Estimated by a model fitted to DFT

Fd-3m Ti2C(111) on Fm-3m Ac(111); estimated r²SCAN+rVV10; work of separation 2.62 J/m²
TiO2(110) (P4_2/mnm)/Ba2ZrO4(110); estimated r²SCAN+rVV10; work of separation 1.58 J/m²
Fm-3m HoTe(100) on P6/mmm NbAu2(11-20); estimated r²SCAN+rVV10; work of separation 2.09 J/m²
BaH2(001)/Pr2O2Te(101); estimated r²SCAN+rVV10; work of separation 0.96 J/m²
TbZn(100)/TaSi2(10-11); estimated r²SCAN+rVV10; work of separation 3.57 J/m²
β-Co(100)/SnS2(0001); estimated r²SCAN+rVV10 (remark: this method failed a lab check: work of separation); work of separation 2.51 J/m²
P42/mnm TiO2(100) on Cmce LaOS(201); estimated r²SCAN+rVV10; work of separation 0.98 J/m²
rhombohedral Al2O3(0001)/K2SiF6(111); estimated r²SCAN+rVV10; work of separation 0.87 J/m²